* HfNi₂Si₂/GaP(001) stack: ML-r²SCAN with HSE06 band edges (remark: this method failed a lab check) n-type Schottky barrier 1.19 eV
* NbNi₃/AlN(0001̄) stack: ML-r²SCAN with HSE06 band edges (remark: this method failed a lab check) n-type Schottky barrier 2.55 eV
* V₃Pd/F-terminated diamond(110) stack: ML-r²SCAN with HSE06 band edges (remark: this method failed a lab check) n-type Schottky barrier 0.71 eV
* Zr₆FeAl₂/Cd₂SeTe(110) stack: ML-r²SCAN with HSE06 band edges (remark: this method failed a lab check) n-type Schottky barrier -0.34 eV
* TiRh3 on Si(001), with segregated Be: ML-r²SCAN with HSE06 band edges (remark: this method failed a lab check) n-type Schottky barrier 0.64 eV
* RhSn₂/Si(001) stack: ML-r²SCAN with HSE06 band edges (remark: this method failed a lab check) n-type Schottky barrier 0.66 eV
* HfIr₃/CdZnTe₂(110) stack: ML-r²SCAN with HSE06 band edges (remark: this method failed a lab check) n-type Schottky barrier 0.52 eV
* Ti₃Rh₅/AlGaAs₂(001) stack: ML-r²SCAN with HSE06 band edges (remark: this method failed a lab check) n-type Schottky barrier 0.88 eV